compound  symmetry  case  theory  remark  result
Sc2FeP2  P63/mmc  -  ML-r²SCAN  -  compression modulus 111 GPa
3C-SiC with an a-Si0.8Ge0.2O1.71N0.19 overlayer  -  -  ML-r2SCAN with hybrid band edges  a learned potential made the glass; this method failed a lab check  electron injection barrier 2.88 eV
a-P0.59K0.31Si0.1O1.83  -  -  ML-r2SCAN with HSE06's shift  a learned potential made the glass; this method failed a lab check  estimated optical gap E_opt from Tauc extrapolation 6.92 eV
amorphous SiO2/HfO2 with an oxide layer of 75% Sr and 25% Y  -  -  ML-r²SCAN  a learned potential made the glass; this method failed a lab check; the HfO2 is largely crystalline  ΔVT -1.012 V
AlAs1−xPx (x = 0.1875)/AlAs heterojunction, strained to GaAs (110)  -  -  ML-HSE06 + spin-orbit coupling  this method failed a lab check  valence band offset Ev(first layer) − Ev(second layer) -0.07 eV
UFe2Ga6  Immm  neutral U vacancy, U-rich  ML-r²SCAN  -  defect formation energy 1.99 eV
Mn2GeO5  Cmcm  -  ML-r²SCAN  without LO-TO splitting  highest optical phonon frequency at Γ 782 1/cm
a-Se0.61As0.15Ge0.13P0.11  -  -  ML-r2SCAN+rVV10  a learned potential made the glass  E_form -0.08 eV/atom